Machine-learning estimates, not calculations

Formula  Method  Remark  Result
film of D0a Cu₃Al(001) on cubic LaMg(111)  estimated r2SCAN+rVV10  -  work of separation per unit area 2.48 J/m^2
film of MgCu2-type YPt₂(111) on face-centered cubic Al(111)  estimated r2SCAN+rVV10  -  work of separation per unit area 3.91 J/m^2
film of monoclinic CoGe(110) on anti-ThCr2Si2-type La₂BiO₂(103)  estimated r2SCAN+rVV10  -  work of separation per unit area 1.54 J/m^2
P63/mmc Tm(10-11) on Pmmn Cu3Al(021)  estimated r2SCAN+rVV10  -  work of separation per unit area 3.05 J/m^2
film of orthorhombic ZrSi(010) on rhombohedral MoS₂(0001)  estimated r2SCAN+rVV10  this method failed a lab check: work of separation  work of separation per unit area 0.41 J/m^2
Cmcm VB(010) on Pmmn Ag3Sn(001)  estimated r2SCAN+rVV10  -  work of separation per unit area 2.83 J/m^2
Mo-terminated MoB₂(0001) (rhombohedral MoB₂ structure) covered by Y(0001)  estimated r2SCAN+rVV10  this method has passed no lab check, and failed one on pairs that react  interface separation energy 3.25 J/m^2
Pa-3 PdSb2(100) on Cmcm YGe(010)  estimated r2SCAN+rVV10  -  work of separation per unit area 1.7 J/m^2
film of β-Mn-type Mo₃Al₂C(100) on tetragonal NbTe₄(100)  estimated r2SCAN+rVV10  -  work of separation per unit area 1.93 J/m^2
ZnGa₂O₄(001) (spinel structure) covered by Ca(111)  estimated r2SCAN+rVV10  this method failed a lab check: a work of adhesion's change between two substrates  interface separation energy 1.9 J/m^2
P63mc CdSe(10-10) on P63mc CuI(10-10)  estimated r2SCAN+rVV10  -  work of separation per unit area 0.65 J/m^2
film of MgCu2-type NdPt₂(111) on tetragonal MoO₂(100)  estimated r2SCAN+rVV10  -  work of separation per unit area 2.85 J/m^2